{"formula": "Pd6MnMg2", "sg": "P42/mnm, #136", "xc": "ML-r2SCAN", "plasma energy [eV]": 4.20}
{"formula": "Sn2Sr5Sb2", "sg": "Cmce, #64", "xc": "ML-r2SCAN", "plasma energy [eV]": 1.32}